Rough figures, taken from calculations and perturbed at random

Q: What does approximate HSE06 give for an oxygen divacancy (Va_{O}–Va_{O}) in orthorhombic hafnium(IV) oxide [Pca2_1]?
A: The pair binding energy ((Va_{O}-Va_{O})^2- formed from Va_{O}^1- + Va_{O}^1-, positive = bound) is 0.33 eV.